Predictions of a model fitted to DFT for materials that may not exist.

| crystal | space group | method | reflectance at 633 nm [%] |
|---|---|---|---|
| CuNiSb2 | P-3m1 | ML-r2SCAN | 69.8 |
| Ba2NiP2 | C2/m | ML-r²SCAN+rVV10 | 35.5 |
| Zr6AuN | I41/amd | ML-r2SCAN | 58.4 |
| Au4Ag2Ga3Zn2Th3 | P6/mmm | ML-r2SCAN | 57.6 |
| Ni14SbAs7Ru2W8 | C2/c | ML-r2SCAN | 56.0 |
| Rh2Mg2LaB | P4/mmm | ML-r2SCAN | 46.7 |
| Pt5SnBi | I4/mmm | ML-r2SCAN | 63.9 |
| Al8ZrSc3 | P3m1 | ML-r2SCAN | 57.8 |
| NbPdSn | P63/mmc | ML-r2SCAN | 51.0 |
| RuMgY | P-62m | ML-r2SCAN | 62.6 |
| La2Si4Ga3 | Cmce | ML-r2SCAN | 63.1 |
| Sn4CuPt3Ca2 | R-3m | ML-r2SCAN | 65.4 |